Estimated by a model fitted to DFT

Compound; Functional; Remark; Work of separation [J m⁻²]
R-3m RbSmS2(0001) on Fm-3m NaBr(100); ML-predicted r²SCAN+rVV10; -; 0.17
P63/mmc NiSb(10-11) on I-42d MgSiAs2(001); ML-predicted r²SCAN+rVV10; this method failed a lab check: work of separation; 1.82